{"formula": "MnCrP18Au4", "sg": "Cm, no. 8", "xc": "ML-DFT-r2SCAN", "electrical resistivity times electron mean free path (ρ·λ) for transport along the best axis [×10⁻¹⁶ Ω m²]": 54.9}
{"formula": "Sr2Pt5Al5", "sg": "Pmmm, no. 47", "xc": "ML-DFT-r2SCAN", "electrical resistivity times electron mean free path (ρ·λ) for transport along the best axis [×10⁻¹⁶ Ω m²]": 9.2}